Machine-learned estimates follow: all values approximate what the named method would give, and none is a calculation or measurement. Some random noise has been added.

Our ML-predicted r²SCAN+rVV10 estimate of the work of separation (relaxed separated slabs minus the joined interface, per unit area, with the impurity on its preferred side) for Pd(111) in contact with Zr-terminated ZrB₂(0001) (aluminium diboride structure) across an interface containing magnesium at an areal density of 11.5 nm^-2 (remark: this method has passed no lab check, and failed one on pairs that react) is 3.24 J/m2.
The pair binding energy (positive if bound) for neutral defects that ML-predicted HSE assigns to Cr incorporated on the Hf sublattice paired with the Pd interstitial in HfZrO4 (Pc, #7, an ordered alloy) is about 5.23 eV.
The ML-predicted r²SCAN prediction for the relaxed work of separation (impurity left on the energetically preferred surface) of the Tl(0001)/TaN-terminated TaN(11-21) (ε-TaN structure) interface with a sheet density of 2.9e14 sulfur atoms per cm² (remark: not checked against measurements) is about 0.69 J/m2.
[ML-predicted r²SCAN] The dopant segregation energy (positive if the dopant prefers the semiconductor interior to every interface site) for one platinum atom in an interstitial position placed at the LaPd₃ (relaxed from COD 1523422)-on-Si(001) interface (remark: an idealized interface) is -2.6 eV.
For a complex of interstitial Na and interstitial Mn in zinc blende Si0.5Ge0.5 (ordered alloy structure), the pairing energy (neutral defects, positive = bound) expected from ML-predicted HSE is 1.2 eV.
Property: relaxed work of separation; system: an interface holding 11.5 oxygen atoms per square nanometre between NiAl(110) and TiB(210) (FeB structure) (remark: not checked against measurements); ML-predicted r²SCAN value: about 0.7 J/m2.
Turning to the S3PV cluster in diamond-cubic Ge (Fd-3m) (remark: all defects neutral), the ML-predicted HSE total cluster binding energy amounts to 8.2 eV.
